formula	symmetry	method	result
cubic ZnRhIrNb	No. 216	ML-DFT (r2SCAN)	vl 4.8 km s⁻¹
orthorhombic aluminum magnesium boride	-	ML-DFT (r2SCAN)	maximum plasma frequency 2.9 eV